# Values estimated by a neural network for possibly hypothetical materials (not simulated directly)

According to ML-r²SCAN+rVV10, melt-quenched amorphous In17.6Ga16.8Zn2.8Sn2.8O60 (remark: a learned potential made the glass) has an energy of formation from the elements of -1.86 eV/atom. According to ML-r²SCAN, quasi-harmonic to first order, BaSr2Y6Se12 [P-6] has a mean linear thermal expansion coefficient at 300 K from r2SCAN of 13.3 ppm/°C. At the ML-r²SCAN+rVV10 level, Nb3InN [Cmcm, orthorhombic] shows a shear modulus μ of 70 GPa. At the ML-r2SCAN level, CaCuIn5 [P4/mmm] shows an estimated band gap Eg of 0.00 eV. At the ML model of a dielectric-dependent hybrid with spin–orbit coupling level, the β-Ga1.75In0.25O3/β-Ga1.25Al0.75O3 interface, (010) orientation, at the in-plane lattice constant of β-In0.25Ga1.75O3 (remark: this method failed a lab check) shows a CBO (β-Al0.75Ga1.25O3 − β-In0.25Ga1.75O3) of 0.91 eV. At the ML-r²SCAN+rVV10 level, melt-quenched amorphous niobium-sulfur-hydrogen (10 at.% Nb, 71 at.% S and 19 at.% H, 2.680 g/cc) (remark: a learned potential made the glass) shows an energy of formation from the elements of -0.02 eV/atom. At the ML-r2SCAN level, BiZn2TaO6 [Pnma, orthorhombic] shows an electronic part of the relative permittivity at the r²SCAN level of 4.90. According to ML-r²SCAN+rVV10 with HSE06 band edges, the single-layer MoSSe (S side down)/Y(10-10) interface (remark: this method failed a lab check) has an electron injection barrier of 0.73 eV. According to ML-r²SCAN+rVV10 with HSE06 band edges, cubic BaF2(111)/orthorhombic PbBr2(001) has a VBO (BaF2 − PbBr2) of -2.60 eV. At the ML-r2SCAN level, La2AlGaNi2 [R3m, rhombohedral] (remark: without LO-TO splitting) shows a highest Γ-point phonon frequency of 277 cm⁻¹. At the ML-r2SCAN level, Ta2Cu2C3 [C2/m, monoclinic] shows an E_form of -0.24 eV/atom. According to ML-r²SCAN+rVV10 with HSE06 band edges, the single-layer ZrSe2/IrO2(110) interface (remark: this method failed a lab check) has an electron injection barrier of 0.71 eV.